Machine-learning estimates, not calculations

P63/mmc Ti3Al(0001) on I4/mmm In(101) was studied in surrogate r²SCAN+rVV10, where its work of separation equals 2.54 J/m2.
a KN3 (112)/CdSiAs2 (110) stack was studied in surrogate r²SCAN+rVV10, where its work of separation equals 0.34 J/m2.
Pmmn Ag3Sn(001) on R-3m GeSb2Te4(0001) was studied in surrogate r²SCAN+rVV10 (remark: this method failed a lab check: work of separation), where its work of separation equals 0.5 J/m2.
a NbRh3 (110)/Ti8Se3 (001) stack was studied in surrogate r²SCAN+rVV10, where its work of separation equals 4.25 J/m2.